These calculated values have been blurred a little, so none is exact

We ran approximate HSE06 on In on the Cd sublattice paired with Ga occupying one Cd site at nearest-neighbour distance in zinc-blende CdTe and found that its transition level above valence band (+2/0) is 1.55 eV.

When interstitial nitrogen diffusion in GeO2 [P3121] (α-quartz, charge -1) is calculated with approximate HSE06, the diffusion barrier (in all three dimensions) is 1.87 eV.

We ran approximate HSE06 on C on O's site next to Si on Hf's site in baddeleyite-type HfO2 (remark: C_O–Si_Hf(+6) has rearranged away from the named sites; C_O–Si_Hf(+6) may not be converged; the host may rearrange around C_O(+6); C_O(+6) may not be converged) and found that its binding energy evaluated at the host's own trapped hole's level is 1.89 eV.

We ran approximate HSE06 on As occupying one Si site adjacent to one Ga atom in place of a host Si atom in zinc-blende SiGe [F-43m] (an ordered alloy) (remark: As_Si–Ga_Si(0) can rearrange into a lower defect) and found that its binding energy (positive if they attract) (between neutral defects) is 1.4 eV.

When the Ge_Al-O_i complex in alpha-Al2O3 [R-3c] is calculated with approximate HSE06, the binding energy of the complex formed via Ge_Al(-1) + O_i(-2) → Ge_Al–O_i(-3) is 0.61 eV.

We ran approximate HSE06 on Al on C's site next to a vacancy of C in diamond and found that its binding energy (positive if they attract) (between neutral defects) is 7.47 eV.

When a C_i interstitial next to interstitial O in silicon is calculated with approximate HSE06, the stabilization energy of the pair in C_i(0) + O_i(0) → C_i–O_i(0) is 1.3 eV.

When a nearest-neighbor pair of a nitrogen atom occupying a germanium site and an As_Ge substitution in germanium is calculated with approximate HSE06, the E_B (neutral) is 1.91 eV.

When a nearest-neighbor pair of substitutional sulfur on the nitrogen sublattice and a Li_Ga substitution in wurtzite GaN is calculated with approximate HSE06, the neutral-state association energy is 3.6 eV.

We ran approximate HSE06 on C on N's site next to Mg on Al's site in wurtzite AlN and found that its 0/-1 thermodynamic level (from VBM) is 0.81 eV.

When a complex of F replacing an O atom and a H interstitial in rhombohedral perovskite LaAlO3 is calculated with approximate HSE06, the +2/0 ionization level above the VBM is 3.45 eV.

We ran approximate HSE06 on a F atom occupying an O site next to a Ge atom occupying a La site in A-La2O3 and found that its association energy for F_O(+1) + Ge_La(+1) → F_O–Ge_La(+2) is 0.31 eV.

When the H_i defect immediately neighbouring an extra O atom between lattice sites in monoclinic ZrO2 is calculated with approximate HSE06, the transition level above valence band (+2/+1) is 1.06 eV.

When Ca on Ga's site next to Mg on Ga's site in β-Ga2O3 [C2/m] is calculated with approximate HSE06, the binding energy (positive if they attract) (between neutral defects) is -0.23 eV.

When the V_P defect directly beside Cd at a site normally held by Ga in cubic GaP is calculated with approximate HSE06 (remark: v_P can rearrange into a lower defect), the neutral-state association energy is 3.1 eV.

When Zr_i with charge +1 in GaAs (zinc-blende, unpaired electrons: 3) is calculated with approximate HSE06 (remark: If the spin changes on the way, to 1 unpaired electrons, the barrier in r2SCAN could be as low as 1.26 eV), the activation energy for migration (in all three dimensions) is 2.29 eV.